# Estimates from a network trained on simulations for known or invented materials

At the ML-r2SCAN+rVV10 level, MgYFeSe3 (magnesium yttrium iron selenide) [Cmcm] shows a reflectance (550 nm) of 24.3 %. According to ML-DFT (r2SCAN), La2RhC2 (lanthanum rhodium carbide) [P-3m1] has a reflectance (550 nm) of 45.0 %.